Q: What does ML-r2SCAN give for Ti₂Co₁₂Sb₇ (#174)?
A: The elastic modulus c12 is 104 GPa.

Q: What does ML-r2SCAN give for Sc₂AgAl₂ (#12)?
A: The mean atomic volume is 19.7 Å³/atom.